Calculated results with some random noise added

Task: estimate the approximate HSE06 result for a complex of selenium substituting for arsenic and tellurium in place of one arsenic atom in zinc-blende GaAs (space group F-43m).
Answer: E_B (neutral) 0.06 eV

Task: estimate the approximate HSE06 result for the C_O-Si_Al pair in α-Al2O3.
Answer: location of ε(+2/+1) above the valence band edge 2.17 eV

Task: estimate the approximate HSE06 result for the Al vacancy as a nearest neighbour of Zn at a site normally held by Al in 2H-AlN (remark: Zn_Al–v_Al(+1) can rearrange into a lower defect; Zn_Al–v_Al can rearrange into a lower defect).
Answer: +1/0 charge-state transition energy above the VBM 0.27 eV

Q: What does approximate HSE06 give for a C_O substitution paired with a Ge_In substitution in bixbyite In2O3?
A: The Fermi-level-dependent binding energy at the conduction band's bottom is 0.8 eV.

Q: What does approximate HSE06 give for P on Si's site next to a vacancy of Si in zircon (ZrSiO4) (remark: P_Si–v_Si can rearrange into a lower defect; v_Si can rearrange into a lower defect)?
A: The binding energy of the -3 complex is 0.86 eV.

Q: What does approximate HSE06 give for a H_i interstitial beside niobium substituting for hafnium in m-HfO2?
A: The transition level for +1/0 relative to the VBM is 3.55 eV.

Task: estimate the approximate HSE06 result for the P_Si substitutional defect as a nearest neighbour of Ti at a site normally held by Hf in HfSiO4 (space group I41/amd).
Answer: energy released by the reaction P_Si(+1) + Ti_Hf(-1) → P_Si–Ti_Hf(0) 0.27 eV

Task: estimate the approximate HSE06 result for the nearest-neighbour configuration of an interstitial C atom and a single As atom replacing Si in 4H-SiC.
Answer: ε(0/-1) − E_V 2.04 eV

Task: estimate the approximate r2SCAN result for the Ti interstitial with charge +1 in zinc-blende BAs (unpaired electrons: 3) (remark: If the spin changes on the way, to 1 unpaired electrons, the barrier in r2SCAN could be as low as 2.75 eV; If the spin changes on the way, to 1 unpaired electrons, the barrier in HSE06 could be as low as 2.76 eV).
Answer: migration barrier (in all three dimensions) 3.3 eV

Q: What does approximate HSE06 give for the nearest-neighbour configuration of a single La atom replacing Ca and substitutional La on the Ca site in fluorite CaF2?
A: The binding energy with pair and constituents neutral is 0.97 eV.

Task: estimate the approximate HSE06 result for the nearest-neighbour pair of a single Si atom replacing Sb and the Ga monovacancy in cubic GaSb (remark: Si_Sb–v_Ga can rearrange into a lower defect).
Answer: binding energy associated with Si_Sb(-1) + v_Ga(-1) → Si_Sb–v_Ga(-2) -0.17 eV

Task: estimate the approximate HSE06 result for F on O's site next to a vacancy of O in rutile SnO2.
Answer: binding energy (positive if they attract) (between neutral defects) 0.49 eV